Machine-learning estimates, not calculations

alpha-Al2O3, Be(Al)-Ge(Al) pair by surrogate hybrid DFT (HSE06) => binding energy (positive if they attract) (Be_Al(+1) + Ge_Al(+1) → Be_Al–Ge_Al(+2)) -0.12 eV
zinc-blende SiGe in F-43m, O on Ge's site next to Sn on Ge's site, an ordered alloy by surrogate hybrid DFT (HSE06) => binding energy (positive if they attract) (O_Ge(+1) + Sn_Ge(0) → O_Ge–Sn_Ge(+1)) 0.32 eV
wurtzite BeO in P63mc, P on O's site next to a vacancy of O by surrogate hybrid DFT (HSE06) => binding energy (positive if they attract) (P_O(-1) + v_O(0) → P_O–v_O(-1)) 0.73 eV
HfO2 in Pca21, Al on Hf's site next to As on Hf's site by ML-estimated hybrid DFT (HSE06) => binding energy (positive if they attract) (between neutral defects) 3.18 eV
4H-SiC in P63mc, Cd on C's site next to interstitial Be by estimated hybrid DFT (HSE06) => binding energy (positive if they attract) (between neutral defects) 4.05 eV
GaN, C(Ga)-Y(Ga) pair by estimated hybrid DFT (HSE06) => binding energy (positive if they attract) (C_Ga(+1) + Y_Ga(0) → C_Ga–Y_Ga(+1)) 0.6 eV
α-SnO in P4/nmm, I on O's site next to interstitial Co by surrogate hybrid DFT (HSE06) => binding energy (positive if they attract) (I_O(+1) + Co_i(+2) → I_O–Co_i(+3)) -0.51 eV
β-Ga2O3 in C2/m, no. 12, Cu(Ga)-Re(Ga) pair by ML-hybrid DFT (HSE06) => binding energy (positive if they attract) (Cu_Ga(-1) + Re_Ga(+2) → Cu_Ga–Re_Ga(+1)) 1.35 eV